ML-r²SCAN+rVV10 gives bilayer SnSe (remark: this method failed a lab check) a work of separation of 0.494 J m⁻².
ML-r²SCAN predicts that BaSrMg6O12 (I-42d) has an electron band mass of 1.64 m0.
ML-r²SCAN predicts that Cd3Os on amorphous alumina (remark: a learned potential made the glass) has a W_sep (unrelaxed) of 0.60 J m⁻².
ML-LDA gives the (110) surface of Cd3WN4 (Pmn2_1) a surface energy of 1.04 J m⁻².